Properties predicted by machine learning for materials that may not exist

We ran ML-r2SCAN+U on Zn8V7O22 (C2/m, no. 12) and found that its hole eff. mass is 5.9 mₑ.

We ran ML-r2SCAN+rVV10 on GaSiSe (R-3m) and found that its hole eff. mass is 0.33 mₑ.

When ordered CsBr0.8Cl0.2 (Immm, no. 71) is calculated with ML-r2SCAN+rVV10, the hole eff. mass is 3.3 mₑ.

We ran ML-r2SCAN+rVV10 on IBrF (P1, no. 1) and found that its hole eff. mass is 1.65 mₑ.